Wherever a method is named below, the value is a machine-learned estimate of what it would give, not a calculation or measurement. Some random noise has been added.

The table lists the estimated r2SCAN+rVV10 relaxed work of separation for an overlayer of Al3Sc(111) on Sn-ended 211 MAX-type Zr2SnC(0001) with 8.6e14 P atoms per square centimetre at the buried interface (remark: this method has passed no lab check, and failed one on pairs that react) as 1.0 J/m².
Evaluating the interfacial work of separation (both surfaces relaxed, impurity retained by the one that binds it more strongly) for the Ni(111)/baddeleyite-type HfO2(001) junction incorporating F at a dose of 1.4e15 cm^-2 (remark: not checked against measurements) with estimated r2SCAN gives about 1.2 J/m2.
For Au(001) deposited over a sheet density of 1.4e15 P atoms per cm² on delafossite-type PtCoO2(01-12) (remark: this method has passed no lab check, and failed one on pairs that react), estimated r2SCAN+rVV10 gives the relaxed work of separation as 1.8 J/m².
For the relaxed separation energy per unit area for the Ni(001)/ilmenite-type MgTiO3(10-14) interface after the addition of an amount of Si equivalent to 2/3 ML (remark: not checked against measurements), the estimated r2SCAN value is about 1.2 J/m².
When the Rh(001)/HfO2(100) (polar orthorhombic hafnia structure) junction incorporating C at an areal density of 7.9 nm^-2 (remark: not checked against measurements) is treated with estimated r2SCAN, the interfacial work of separation (both surfaces relaxed, impurity retained by the one that binds it more strongly) is 0.2 J/m2.
The estimated r2SCAN work of separation after relaxation for the TiN(001)-on-N-ended Ta2N(-12-11) (ε-Fe2N structure) interface carrying 7.8 C atoms per square nanometre (remark: not checked against measurements) is 1.1 J/m².
In the estimated r2SCAN description of Hf-ended HfB2(0001) (aluminium diboride structure) covered first with an amount of Cr equivalent to 0.71 ML and then with Sb(0001) (remark: not checked against measurements), the work of separation (relaxed separated slabs minus the joined interface, per unit area, with the impurity on its preferred side) is 2.7 J/m².
The estimated r2SCAN+rVV10 interfacial work of separation for a layer of Rh(111) on a substrate of SiO2(111) (α-cristobalite structure) with Cr at 9.5 atoms per nm² sandwiched between them (remark: this method failed a lab check: a work of adhesion's change between two substrates) is about 2.0 J/m2.
